Within ML-r2SCAN meta-GGA, IrMgZr2 in Amm2 is found to have a plasma frequency of 3.28 eV.
Within ML-r2SCAN, from the Fermi surface, Al1 Co6 Ga1 Ge1 Ta3 in No. 147 is found to have a mean plasma frequency of 2.26 eV.
Within ML-r2SCAN meta-GGA, B2 C14 N1 V2 in No. 60 is found to have a plasma frequency of 2.81 eV.
Au3 La3 Pd2 Pt1 Sn3 in No. 139 was studied in ML-r2SCAN meta-GGA, where its plasma frequency equals 3.96 eV.
Ga8 Ru2 Sb1 in No. 65 was studied in ML-r2SCAN meta-GGA, where its plasma frequency equals 3.47 eV.
Within ML-r2SCAN meta-GGA, Ag1 In4 Pd3 Sr2 in No. 119 is found to have a plasma frequency of 5.05 eV.
Within ML-r2SCAN meta-GGA, Mo1 Ru3 Sn1 Ti5 in No. 107 is found to have a plasma frequency of 2.64 eV.
Ga1 Pd2 Sr8 in No. 8 was studied in ML-r2SCAN meta-GGA, where its plasma frequency equals 1.67 eV.